Surrogate-model predictions

YCu5 (10-10) with a NbRh3 (100) overlayer by estimated r2SCAN+rVV10 → work of separation 3.91 J/m²
Pm-3m MgAg(111) on P63mc CdBr2(0001) [4H polytype] by estimated r2SCAN+rVV10 (remark: this method failed a lab check: work of separation) → work of separation 0.33 J/m²
Im-3m Na(110) on Pm-3m K3OI(100) by estimated r2SCAN+rVV10 (remark: this method failed a lab check: work of separation) → work of separation 0.44 J/m²
CsPbCl3 (100) with a LaCuO3 (01-12) overlayer by estimated r2SCAN+rVV10 (remark: this method failed a lab check: work of separation) → work of separation 1.07 J/m²
InF3 (10-14) with a Mo3Ge (100) overlayer by estimated r2SCAN+rVV10 (remark: this method failed a lab check: work of separation) → work of separation 2 J/m²
P213 CoSi(100) on I4/mcm Ba3TiS5(001) by estimated r2SCAN+rVV10 (remark: this method failed a lab check: work of separation) → work of separation 1.03 J/m²
TmIn3 (111) with a Nb2AlC (0001) overlayer by estimated r2SCAN+rVV10 → work of separation 3.24 J/m²
I4/mcm W5Si3(110) on P6422 TaSi2(10-10) by estimated r2SCAN+rVV10 → work of separation 4.07 J/m²
Cu3Au (111) with a TiSi2 (001) [Fddd] overlayer by estimated r2SCAN+rVV10 → work of separation 2.93 J/m²
YRh2 (100) with an Y2BiO2 (001) overlayer by estimated r2SCAN+rVV10 → work of separation 2.81 J/m²
Y2BiO2 (101) with a Pd4S (001) overlayer by estimated r2SCAN+rVV10 → work of separation 2.22 J/m²
TmAu (111) with an Os (0001) overlayer by estimated r2SCAN+rVV10 → work of separation 3.49 J/m²
R-3m CuInO2(01-12) on F-43m ScAuSn(110) by estimated r2SCAN+rVV10 → work of separation 1.51 J/m²
Na4OI2 (001) with a GaPO4 (10-12) overlayer by estimated r2SCAN+rVV10 → work of separation 0.61 J/m²
Pt2Si (101) with a MnAs (10-10) overlayer by estimated r2SCAN+rVV10 → work of separation 1.75 J/m²
TiAl(101) on Sn-ended Zr2SnC(0001) (211 MAX structure) by estimated r2SCAN+rVV10 (remark: this method has passed no lab check, and failed one on pairs that react) → work of separation 2.89 J/m²
c-BN (111)B with a TaMoN (001) overlayer by estimated r2SCAN+rVV10 (remark: this method failed a lab check: work of separation) → work of separation 1.46 J/m²
Fm-3m TiC(100) on P63/mmc MnSb(10-10) by estimated r2SCAN+rVV10 → work of separation 1.3 J/m²
NbRu (101) with a HfMo2 (111) overlayer by estimated r2SCAN+rVV10 → work of separation 5.13 J/m²
ZnAl2Te4 (100) with a Ti8C5 (01-12) overlayer by estimated r2SCAN+rVV10 (remark: this method failed a lab check: work of separation) → work of separation 1.32 J/m²
In (101) coating on YSi (010) by estimated r2SCAN+rVV10 (remark: this method has passed no lab check, and failed one on pairs that react) → work of separation 1.56 J/m²
Fm-3m LiI(110) on F-43m GaSb(110) by estimated r2SCAN+rVV10 → work of separation 0.54 J/m²
I4/mcm CuAl2(110) on I4/mcm Ni2B(110) by estimated r2SCAN+rVV10 → work of separation 4.1 J/m²
RbErS2 (0001) with an YAg (110) overlayer by estimated r2SCAN+rVV10 (remark: this method failed a lab check: work of separation) → work of separation 0.26 J/m²